| compound | symmetry | system | functional | remark | result |
|---|---|---|---|---|---|
| rhombohedral MgTe2O5 | R3m | magnesium vacancy, in the growth limit that most favours this defect | ML-r2SCAN with HSE06 band edges | further charges may be stable | E_form at the VBM (q = +1) 3.19 eV |
| tetragonal Ca2Pd3AuGa4 | P-4m2 | - | ML-DFT-r2SCAN | - | electrical resistivity times electron mean free path (ρ·λ) for transport along the best axis 10.5 ×10⁻¹⁶ Ω m² |
| orthorhombic cadmium(II) selenide | Pnma | - | ML-r2SCAN+rVV10 shifted to the HSE06 gap | - | predicted E_onset − Eg 0.118 eV |
| hexagonal ordered AlTe0.5Se0.5 | P6_3mc | - | ML-DFT-r2SCAN | - | longitudinal g_max 28 mV m/N |